Estimates, from a fitted model

For each compound: ML-estimated elastic stiffness c_13 [GPa]; ML-estimated thermal conductivity [W/(m K)]; ML-estimated bulk modulus B [GPa]
YPt2B2C0.5N0.5: 130 12 220
GdTe2Tl: 24 0.9 32
Mn3.43Sn0.57: 33 6.0 90
LiGe3: 35 23 54
Mn0.95Se0.05Bi: 31 6.9 34
Ga0.5Zn0.5: 50 74 68
InAsS4 (I-4): 22 2.1 21
YSn2Ru2: 90 18 120